Approximate values from a learned model for materials that may not exist (not first-principles results):

At the ML-DFT-r2SCAN level, La2As2P (space group No. 1) (for T = 300 K) shows a frequency below which heat is carried (90%) of 93 cm-1. According to ML-DFT-r2SCAN, Ca2YW2O8(SbO4) (space group No. 88) (for T = 300 K) has a frequency below which heat is carried (90%) of 278 cm-1. At the ML-DFT-r2SCAN level, Ca5Ni2O9 (space group No. 150) (for T = 300 K) shows a frequency below which heat is carried (90%) of 200 cm-1. At the ML-DFT-r2SCAN level, Fr2Cs4Pd3F12 (space group No. 74) (for T = 300 K) shows a frequency below which heat is carried (90%) of 123 cm-1. According to ML-r2SCAN+rVV10, InS (space group No. 187) (for T = 300 K) has a frequency below which heat is carried (90%) of 93 cm-1. At the ML-DFT-r2SCAN level, LiSc3TiCd2O10 (space group No. 15) (for T = 300 K) shows a frequency below which heat is carried (90%) of 174 cm-1. According to ML-DFT-r2SCAN, Na5AlSe2S4 (space group No. 166) (for T = 300 K) has a frequency below which heat is carried (90%) of 142 cm-1. According to ML-r2SCAN+rVV10, K2MoO2S2 (space group No. 15) (for T = 300 K) has a frequency below which heat is carried (90%) of 123 cm-1.